Values estimated by a neural network for known or invented materials:

Calculations on P63/mmc GaS(0001) on P63/mmc Zr(0001) with ML-r2SCAN+rVV10 (remark: this method failed a lab check) yield a work of separation per unit area of 2.45 J/m^2.
With ML-r2SCAN+rVV10, we obtain for PbSe(100) covered by CoSi$_2$(111) (remark: this method failed a lab check) a work of separation per unit area of 0.83 J/m^2.
With ML-r2SCAN+rVV10, we obtain for P21/c Ba2Bi2O5(100) on F-43m GaAs(110) (remark: this method failed a lab check) a work of separation per unit area of 0.78 J/m^2.
Calculations on MgB$_7$(011) covered by ilmenite-type CaSnO$_3$(0001) with ML-r2SCAN+rVV10 (remark: this method failed a lab check) yield a work of separation per unit area of 1.26 J/m^2.
Calculations on P63mc MoN(10-10) on Fd-3m ZnGa2O4(100), fit 2 with ML-r2SCAN+rVV10 (remark: this method failed a lab check) yield a work of separation per unit area of 2.69 J/m^2.
Calculations on InGaN$_2$(100) [wurtzite (11-20)] covered by Na(110) with ML-r2SCAN+rVV10 (remark: this method failed a lab check) yield a work of separation per unit area of 1.23 J/m^2.
Calculations on FeSi$_2$(110) covered by NiS(11$\bar{2}$0) with ML-r2SCAN+rVV10 (remark: this method failed a lab check) yield a work of separation per unit area of 2.17 J/m^2.
With ML-r2SCAN+rVV10, we obtain for Nb$_6$C$_5$(021) covered by KTaO$_3$(100) (remark: this method failed a lab check) a work of separation per unit area of 1.23 J/m^2.
With ML-r2SCAN+rVV10, we obtain for HfSe$_3$(001) covered by ScAl$_3$(111) (remark: this method failed a lab check) a work of separation per unit area of 0.95 J/m^2.
With ML-r2SCAN+rVV10, we obtain for Mo$_2$C(010) covered by Al(111) (remark: this method failed a lab check) a work of separation per unit area of 3.98 J/m^2.
Calculations on P-3m1 HfSe2(0001) on Pm-3m CoAl(111), fit 3 with ML-r2SCAN+rVV10 (remark: this method failed a lab check) yield a work of separation per unit area of 1.46 J/m^2.
Calculations on CdTe(110) covered by ScAlN$_2$(110) [wurtzite (10-10)] with ML-r2SCAN+rVV10 (remark: this method failed a lab check) yield a work of separation per unit area of 0.70 J/m^2.
Calculations on Cmcm BaZnOS(110) on F-43m ZnTe(110) with ML-r2SCAN+rVV10 (remark: this method failed a lab check) yield a work of separation per unit area of 0.78 J/m^2.
Calculations on CuInSe$_2$(101) covered by ThP(100) with ML-r2SCAN+rVV10 (remark: this method failed a lab check) yield a work of separation per unit area of 1.18 J/m^2.
Calculations on TaMoN(001) covered by ThSe(100) with ML-r2SCAN+rVV10 (remark: this method failed a lab check) yield a work of separation per unit area of 1.44 J/m^2.
Calculations on Bi$_2$Se$_3$O$_{10}$(100) covered by NaInS$_2$(10$\bar{1}$4) with ML-r2SCAN+rVV10 (remark: this method failed a lab check) yield a work of separation per unit area of 0.47 J/m^2.
Calculations on Si(100) covered by TaB$_2$(10$\bar{1}$1), fit 2 with ML-r2SCAN+rVV10 (remark: this method failed a lab check) yield a work of separation per unit area of 2.15 J/m^2.
Calculations on rhombohedral LaAlO$_3$(01$\bar{1}$2) covered by InAs(110) with ML-r2SCAN+rVV10 (remark: this method failed a lab check) yield a work of separation per unit area of 1.07 J/m^2.
With ML-r2SCAN+rVV10, we obtain for CsS(101) covered by LiC(101) (remark: this method failed a lab check) a work of separation per unit area of 0.30 J/m^2.
Calculations on P2/c InTaO4(110) on P42/nmc ZrO2(001) with ML-r2SCAN+rVV10 (remark: this method failed a lab check) yield a work of separation per unit area of 2.25 J/m^2.
Calculations on Pm-3m PrCd(110) on Pnma Sb2Se3(100) with ML-r2SCAN+rVV10 (remark: this method failed a lab check) yield a work of separation per unit area of 1.91 J/m^2.
With ML-r2SCAN+rVV10, we obtain for GaAs(110) covered by Li(100) (remark: this method failed a lab check) a work of separation per unit area of 1.53 J/m^2.
Calculations on P4/mmm CuAu(110) on Imma Zn2SnO4(001) [spinel (100)] with ML-r2SCAN+rVV10 (remark: this method failed a lab check) yield a work of separation per unit area of 1.48 J/m^2.
Calculations on hexagonal Co(0001) covered by TiAl$_3$(101) with ML-r2SCAN+rVV10 (remark: this method failed a lab check) yield a work of separation per unit area of 3.98 J/m^2.
Calculations on Ba$_2$SnO$_4$(001) covered by Pt(110) with ML-r2SCAN+rVV10 (remark: this method failed a lab check) yield a work of separation per unit area of 1.42 J/m^2.
With ML-r2SCAN+rVV10, we obtain for Ta$_2$Se$_3$(10$\bar{1}$) covered by Y$_3$Ge$_4$(001) (remark: this method failed a lab check) a work of separation per unit area of 1.10 J/m^2.
Calculations on RbO(011) covered by TiTe$_2$(0001) with ML-r2SCAN+rVV10 (remark: this method failed a lab check) yield a work of separation per unit area of 0.43 J/m^2.
Calculations on AlTi$_4$N$_3$(0001) covered by MgF$_2$(110) with ML-r2SCAN+rVV10 (remark: this method failed a lab check) yield a work of separation per unit area of 1.45 J/m^2.
Calculations on R-3 MgTiO3(10-14) on Fd-3m ZnGa2O4(100) with ML-r2SCAN+rVV10 (remark: this method failed a lab check) yield a work of separation per unit area of 2.29 J/m^2.
Calculations on AlInP$_2$(001) [zincblende (100)] covered by tetragonal ZrO$_2$(001) with ML-r2SCAN+rVV10 (remark: this method failed a lab check) yield a work of separation per unit area of 0.63 J/m^2.
Calculations on NaRhO$_2$(10$\bar{1}$4) covered by Li$_2$O(111) with ML-r2SCAN+rVV10 (remark: this method failed a lab check) yield a work of separation per unit area of 1.11 J/m^2.
Calculations on NdNbO$_4$(110) covered by TiO$_2$(112) (I4$_1$/amd) with ML-r2SCAN+rVV10 (remark: this method failed a lab check) yield a work of separation per unit area of 0.98 J/m^2.